Machine-learning estimates, not calculations

Compound & Method & Remark & Separation work [J m⁻²] \\
\hline
Im-3m Ir$_{3}$Ge$_{7}$(110)/R-3m NaInSe$_{2}$(10-14) & surrogate r²SCAN+rVV10 & this method failed a lab check: work of separation & 0.95 \\